Estimated by a model fitted to DFT

- Ni2Si (101) deposited on TlInTe2 (110): ML-r2SCAN+rVV10 (remark: this method failed a lab check: work of separation) work of separation per unit area 1.49 J m-2
- Na2O (111) deposited on InSe (0001) [P6_3/mmc]: ML-r2SCAN+rVV10 work of separation per unit area 0.33 J m-2
- Ru (10-11) deposited on ZnSnF6 (11-20): ML-r2SCAN+rVV10 (remark: this method failed a lab check: work of separation) work of separation per unit area 1.12 J m-2
- Au (110) deposited on Ti5Si3 (10-10): ML-r2SCAN+rVV10 work of separation per unit area 3.7 J m-2
- Fe (110) deposited on Ag2SO4 (011): ML-r2SCAN+rVV10 (remark: this method failed a lab check: work of separation) work of separation per unit area 1.47 J m-2
- Pm-3n Nb3Sn(110) on Pm-3m Sr3BiN(110): ML-r2SCAN+rVV10 (remark: this method failed a lab check: work of separation) work of separation per unit area 2.35 J m-2
- Cmce Ga(100) on R-3m RbLaO2(0001): ML-r2SCAN+rVV10 (remark: this method failed a lab check: work of separation) work of separation per unit area 0.4 J m-2
- Bi (0001) on SrO (110) (rock salt structure): ML-r2SCAN+rVV10 (remark: this method failed a lab check: a work of adhesion's change between two substrates) interface separation energy 0.62 J m-2
- TaN (10-11) [P-6m2] deposited on HfB2 (0001): ML-r2SCAN+rVV10 work of separation per unit area 5.03 J m-2
- Ti5Si3 (10-11) deposited on VRh3 (110): ML-r2SCAN+rVV10 work of separation per unit area 5.06 J m-2
- I4/mmm Y2BiO2(103) on P21/m ZrS3(001): ML-r2SCAN+rVV10 (remark: this method failed a lab check: work of separation) work of separation per unit area 0.59 J m-2
- Ba3As2O8 (01-12) deposited on PtO2 (010): ML-r2SCAN+rVV10 work of separation per unit area 1.14 J m-2
- Im-3m Ta(111) on P3121 GaPO4(0001): ML-r2SCAN+rVV10 (remark: this method failed a lab check: work of separation) work of separation per unit area 3.6 J m-2
- Tm (0001) deposited on CuGaO2 (01-12): ML-r2SCAN+rVV10 (remark: this method failed a lab check: work of separation) work of separation per unit area 3.47 J m-2
- P-3m1 Ta2C(0001) on P21/c SrBiO3(011): ML-r2SCAN+rVV10 (remark: this method failed a lab check: work of separation) work of separation per unit area 3.8 J m-2
- Pm-3m LuPd(110) on P42/mnm TiO2(101): ML-r2SCAN+rVV10 (remark: this method failed a lab check: work of separation) work of separation per unit area 2.51 J m-2